Task: estimate the ML-r2SCAN+rVV10 with HSE06 band edges result for Re(0001) on Si-ended La2SiO5(010) (X1 oxyorthosilicate structure).
Answer: n-type SBH 2.16 eV

Q: What does ML-r2SCAN+rVV10 with HSE06 band edges give for V(110) on NaF(001) (rock salt structure)?
A: The n-type SBH is 2.27 eV.

Q: What does ML-r2SCAN+rVV10 with HSE06 band edges give for Cu(001) on Li2O(110) (antifluorite structure)?
A: The n-type SBH is 3.50 eV.

Q: What does ML-r2SCAN+rVV10 with HSE06 band edges give for the interface between Os(0001) and CaSnO3(001)?
A: The n-type SBH is 0.88 eV.

Q: What does ML-r2SCAN+rVV10 with HSE06 band edges give for the interface between Al3Sc(111) and Li3PO4(010)?
A: The n-type SBH is 3.66 eV.

Task: estimate the ML-r2SCAN+rVV10 with HSE06 band edges result for the interface between Cu(111) and CaZrO3(001).
Answer: n-type SBH 1.91 eV

Q: What does ML-r2SCAN+rVV10 with HSE06 band edges give for the interface between Bi(0001) and BaF2(111)?
A: The n-type SBH is 3.86 eV.

Q: What does ML-r2SCAN+rVV10 with HSE06 band edges give for RuAl(110) on LaPO4(010) (monazite structure)?
A: The n-type SBH is 3.46 eV.

Q: What does ML-r2SCAN+rVV10 with HSE06 band edges give for the interface between CuPd(110) and MgCO3(10−14)?
A: The n-type SBH is 3.01 eV.

Task: estimate the ML-r2SCAN+rVV10 with HSE06 band edges result for the interface between Tl(0001) and NaTaO3(010).
Answer: n-type SBH 0.43 eV

Task: estimate the ML-r2SCAN+rVV10 with HSE06 band edges result for the interface between Re(0001) and Al-terminated LiAlO2(101).
Answer: n-type SBH 3.18 eV

Q: What does ML-r2SCAN+rVV10 with HSE06 band edges give for the interface between Zn(0001) and Sr-terminated SrZrO3(101)?
A: The n-type SBH is 1.76 eV.

Task: estimate the ML-r2SCAN+rVV10 with HSE06 band edges result for CoAl(110) on Si2N2O(110) (sinoite structure).
Answer: n-type SBH 4.08 eV

Task: estimate the ML-r2SCAN+rVV10 with HSE06 band edges result for the interface between TiN(001) and LaOBr(001).
Answer: n-type SBH 0.48 eV

Q: What does ML-r2SCAN+rVV10 with HSE06 band edges give for the interface between Cu(111) and tetragonal zirconia-structured ZrO2(001)?
A: The n-type SBH is 1.17 eV.

Task: estimate the ML-r2SCAN+rVV10 with HSE06 band edges result for the interface between Cu3Au(111) and polar orthorhombic hafnia-structured HfO2(100).
Answer: n-type SBH 1.94 eV